Formula; Symmetry; Method; Double refraction for 589 nm light
La(CH3ON)2(HCO2)3; C2; ML-r2SCAN shifted to the HSE06 gap; 0.06